# A fitted model's guesses for real and hypothetical materials

Q: What does ML-r2SCAN with HSE06's shift give for amorphous La74Si15Sr11 oxynitride with 12% N (remark: a learned potential made the glass; this method failed a lab check)?
A: The estimated Tauc gap is 3.63 eV.

Task: estimate the ML-DFT-r2SCAN result for ZrTa2Rh (Ama2).
Answer: shear modulus 82 GPa

Task: estimate the ML-HSE06 with spin–orbit coupling result for InGaAs (In content 37.5%)/AlGaSb (Al content 37.5%), (110) orientation, at the in-plane lattice constant of InAs (remark: this method failed a lab check).
Answer: barrier height for holes going from In0.375Ga0.625As to Al0.375Ga0.625Sb -0.31 eV

Task: estimate the ML-DFT-r2SCAN result for monoclinic Ca16 In4 La1 Pd1 (No. 12).
Answer: estimated band gap 0.00 eV

Task: estimate the ML-r2SCAN+rVV10 with HSE06 band edges result for Co (0001) in contact with BaO-terminated cubic perovskite-structured BaSnO3 (001).
Answer: n-SBH -0.41 eV

Q: What does ML-DFT-r2SCAN give for tetragonal Ba2 La1 Si2 (No. 139)?
A: The electron-phonon resistivity at 300 K is 114 μΩ cm.

Q: What does ML-DFT-HSE06 give for chlorine replacing oxygen (ClO) in monoclinic Cu19 O10 (No. 10) (remark: further charges may be stable)?
A: The transition level ε(+/0) measured from the VBM is 0.83 eV.

Q: What does ML-DFT-r2SCAN give for tetragonal Ac1 Ge1 O10 P1 Th2(110) surface (No. 121)?
A: The surface energy per unit area is 1.11 J/m2.